Surrogate-model predictions

ML-predicted HSE06 gives N on O's site next to interstitial Fe in monoclinic HfO2 [P21/c] (remark: shallow levels aren't counted) a transition level above valence band (+2/+1) of 2.18 eV.

surrogate HSE06 predicts that the La_{Zr}–Cr_{i} pair in monoclinic ZrO2 [P21/c] (remark: shallow levels aren't counted) has a transition level above valence band (0/-1) of 4.13 eV.